melt-quenched amorphous AlPOx (Al:P = 60:40)
functional: ML-r2SCAN with HSE06's shift
remark: a learned potential made the glass; this method failed a lab check
predicted Tauc optical gap: 6.78 eV

IrSb2O5 in Pc
functional: ML-r2SCAN
modulus of rigidity: 40.5 GPa

Cd(0001) on ZnTiO3(10−14)
functional: ML-r2SCAN+rVV10 with HSE06 band edges
n-type Schottky barrier height: 0.87 eV

amorphous Ge22Si23Ga27Te28
functional: ML-r2SCAN with HSE06's shift
remark: a learned potential made the glass; this method failed a lab check
predicted Tauc optical gap: 0.73 eV

Cr2H3O4F in P21/c
functional: ML-rev-vdW-DF2
heat of formation: -1.64 eV atom⁻¹

Li3CoTa4O12 in Imm2
functional: ML-r2SCAN
predicted band gap E_g: 0.00 eV

amorphous SiO2/HfO2 with a mixed-oxide dipole layer (50% Lu, 50% Nb, 3.6×10¹⁴ cations/cm²)
functional: ML-r2SCAN
remark: a learned potential made the glass; this method failed a lab check; the HfO2 is largely crystalline
V_t shift: -0.066 V

orthorhombic Ir2Si(010)/cubic La2O3(110)
functional: ML-r2SCAN+rVV10 with HSE06 band edges
remark: this method failed a lab check
n-type Schottky barrier height: 1.99 eV

SbSnO3 in Cc
functional: ML-r2SCAN
electronic dielectric constant: 5.49

TlSbO3 in P-31c
functional: ML-r2SCAN and r2SCAN+rVV10
static k value: 11.2

film of cubic NaCl(110) on tetragonal SnO2(110), coincidence cell 3
functional: ML-r2SCAN+rVV10 with HSE06 band edges
valence band offset of NaCl with respect to SnO2: -0.25 eV

Si covered by amorphous Al0.5Sr0.5O0.76N0.33
functional: ML-r2SCAN with hybrid band edges
remark: a learned potential made the glass; this method failed a lab check
CBO (Al0.5Sr0.5O0.76N0.33 relative to Si): 0.94 eV

cubic LaPt2(110) with a TiO2(112) (I41/amd) overlayer
functional: ML-r2SCAN+rVV10
remark: this method failed a lab check
work of separation W_sep: 1.84 J/m²

Pnma BaCu2Se2(101) on Pnma CuSbS2(001)
functional: ML-r2SCAN+rVV10 with HSE06 band edges
valence band offset of BaCu2Se2 with respect to CuSbS2: 0.66 eV

Fe2Ge2O7 in Fd-3m
functional: ML-r2SCANh
electronic dielectric constant: 4.88

CuLaGa3O7 in Cmm2
functional: ML-r2SCAN
hole effective mass: 8.4 mₑ

V2Pd9Pt in P4/mmm
functional: ML-r2SCAN
ω_p: 3.33 eV

ZnSi(011) in Pnma
functional: an ML model of the study of adsorption in HSE06+D4 (starting from r2SCAN's structures)
energy of adsorption of sulfur from D4-corrected HSE06: -1.05 eV

Hf3Ru2In in P-4m2
functional: ML-r2SCAN
K_0: 158 GPa

Sb3Ru/amorphous Al2O3 interface, with 7 O/nm² at the interface
functional: ML-r2SCAN
remark: a learned potential made the glass; this method failed a lab check
gate electrode EWF: 5.45 eV

GePO3N in P1, T = 300 K
functional: ML-r2SCAN
κ_lat without phonon-isotope scattering: 14.2 W/(m·K)

Fe2AlB6(30-31) in P6/mmm
functional: ML-r2SCAN
specific surface energy: 1.84 J/m²

InAlAs (In content 56.25%)/InAlSb (In content 43.75%), strained to In0.25Al0.75Sb (001)
functional: ML-HSE06 + SOC
remark: this method failed a lab check
conduction band offset of In0.4375Al0.5625Sb with respect to In0.5625Al0.4375As: 0.93 eV

barium trisulfide (BaS3) in P-421m, (101) surface, from the bulk band edges
functional: ML-r2SCAN+rVV10
ionization energy: 4.68 eV

PdBi2–ML PtTe2 interface
functional: ML-r2SCAN+rVV10 with HSE06 band edges
remark: this method failed a lab check
n-type Schottky barrier height: 0.54 eV

Cr4O3F9(10-1) in P1, from the bulk band edges
functional: ML-r2SCAN+U+rVV10
ionization energy: 7.73 eV

CaCu5Am2O12(111) in Pn-3
functional: ML-r2SCAN
specific surface energy: 1.10 J/m²

PtTe–ML h-BN interface
functional: ML-r2SCAN+rVV10
unrelaxed interfacial cleavage energy: 0.26 J/m²

MoFe2P12 in Pbcn
functional: ML-r2SCAN
conduction-band effective mass: 0.80 mₑ

rhombohedral Al2O3(0001) with a body-centered tetragonal In(001) overlayer
functional: ML-r2SCAN+rVV10
remark: this method failed a lab check
work of separation W_sep: 0.78 J/m²

PdV/amorphous ZrO2 interface
functional: ML-r2SCAN
remark: a learned potential made the glass; this method failed a lab check
gate electrode EWF: 4.20 eV

Na2Hf(BO3)2(0001) in R-3
functional: an ML model of the study of adsorption in HSE06+D4 (starting from r2SCAN's structures)
adsorption energy E_ads of OH calculated using HSE06 with the D4 dispersion correction: 2.63 eV